Learned estimates of DFT results for real and hypothetical materials:

Q: What does ML-r2SCAN meta-GGA give for CoCuNi4Pd4 (R3m)?
A: The predicted band gap with SOC is 0.00 eV.

Task: estimate the ML-r2SCAN meta-GGA result for Y9C2Bi3 (P-3m1).
Answer: predicted band gap with SOC 0.00 eV

Q: What does ML-HSE06 hybrid DFT give for Na2PdSSe3Sn (Cm)?
A: The predicted band gap with SOC is 1.63 eV.

Task: estimate the ML-r2SCAN meta-GGA result for CuMnSiSe4 (Imma).
Answer: predicted band gap with SOC 0.00 eV

Q: What does ML-r2SCAN+U give for MgFeBiO6 (P-31c)?
A: The predicted band gap with SOC is 0.76 eV.

Q: What does ML-r2SCAN+rVV10 give for Ag2BaS2SiTe2 (C2)?
A: The predicted band gap with SOC is 0.71 eV.

Task: estimate the ML-r2SCAN meta-GGA result for As3Hf10Sn3 (P-62m).
Answer: predicted band gap with SOC 0.00 eV

Q: What does ML-r2SCAN meta-GGA give for AsCuPdS3 (P2_12_12_1)?
A: The predicted band gap with SOC is 0.75 eV.

Task: estimate the ML-HSE06 hybrid DFT result for proustite Ag3AsS3.
Answer: predicted band gap with SOC 1.83 eV

Q: What does ML-r2SCAN+rVV10 give for Ga2Se2SrTe2 (Cccm)?
A: The predicted band gap with SOC is 1.18 eV.

Q: What does ML-HSE06 hybrid DFT give for Fe2I8LiTl (C2/m)?
A: The predicted band gap with SOC is 1.92 eV.

Task: estimate the ML-r2SCAN+rVV10 result for Hf6IrTe2 (P-62m).
Answer: predicted band gap with SOC 0.00 eV

Task: estimate the ML-HSE06 hybrid DFT result for La2H2SeS (P-3m1).
Answer: predicted band gap with SOC 2.80 eV

Task: estimate the ML-GW (G0W0 from HSE06) result for As2MoO8 (C2/m).
Answer: predicted band gap with SOC 4.14 eV

Task: estimate the ML-HSE06 hybrid DFT result for CaCe2Na2Se6 (C2/m).
Answer: predicted band gap with SOC 1.83 eV

Task: estimate the ML-r2SCAN+rVV10 result for Bi5Ca2Mg7Na (Pnnm).
Answer: predicted band gap with SOC 0.02 eV